A fitted model's guesses:

ML-r2SCAN+rVV10 gives In4CdAs4Se in R3m (T/K = 300) a lattice thermal conductivity at a grain size of 100 nm of 4.4 W/mK.